{"formula": "Al27AsP26", "sg": "F-43m", "case": "neutral V_Al center, under aluminum-rich conditions", "xc": "ML-r²SCAN+rVV10", "ΔE_f [eV]": 5.38}